Surrogate-model predictions

With ML-r2SCAN+rVV10, we obtain for Sn0.81Zr0.09Ge0.05La0.05O1.975 glass (remark: a learned potential made the glass) a formation energy of -2.0 eV/atom.
Calculations on amorphous Si41Hf31Ba15Ca13 oxide with ML-r2SCAN+rVV10 (remark: a learned potential made the glass) yield a formation energy of -3.3 eV/atom.